Surrogate-model predictions

{"formula": "WC(101̄0)/ZrSi₂(010) interface", "xc": "ML-r2SCAN+rVV10", "work of separation [J/m²]": 4.04}
{"formula": "Zr₅Al₃C(101̄1)/CaIn₂P₂(101̄2) interface", "xc": "ML-r2SCAN+rVV10", "remark": "this method failed a lab check: work of separation", "work of separation [J/m²]": 2.4}
{"formula": "P6/mmm BaAg5(10-10) on R-3m NaHF2(11-20)", "xc": "ML-r2SCAN+rVV10", "remark": "this method failed a lab check: work of separation", "work of separation [J/m²]": 0.51}
{"formula": "Im-3m K(111) on P-3m1 Ti2O(0001)", "xc": "ML-r2SCAN+rVV10", "work of separation [J/m²]": 1.26}
{"formula": "CaPdF₆(011̄2)/SrZnO₂(001) interface", "xc": "ML-r2SCAN+rVV10", "work of separation [J/m²]": 1.34}
{"formula": "NbB₂(0001)/KYS₂(0001) interface", "xc": "ML-r2SCAN+rVV10", "remark": "this method failed a lab check: work of separation", "work of separation [J/m²]": 0.47}
{"formula": "Pt₂Si(100)/CsF(100) interface", "xc": "ML-r2SCAN+rVV10", "remark": "this method failed a lab check: work of separation", "work of separation [J/m²]": 0.42}
{"formula": "ScS(100)/PdHg(110) interface", "xc": "ML-r2SCAN+rVV10", "work of separation [J/m²]": 1.36}
{"formula": "Mg(101̄0)/hexagonal CdS(101̄0) interface", "xc": "ML-r2SCAN+rVV10", "remark": "this method failed a lab check: work of separation", "work of separation [J/m²]": 0.89}
{"formula": "tetragonal MoO₂(100)/DyH₂(111) interface", "xc": "ML-r2SCAN+rVV10", "work of separation [J/m²]": 2.61}
{"formula": "Fm-3m Ni(100) on R-3m CaCN2(01-12)", "xc": "ML-r2SCAN+rVV10", "remark": "this method failed a lab check: work of separation", "work of separation [J/m²]": 0.99}
{"formula": "Mo₂B(101)/Hf(0001) interface", "xc": "ML-r2SCAN+rVV10", "work of separation [J/m²]": 5.05}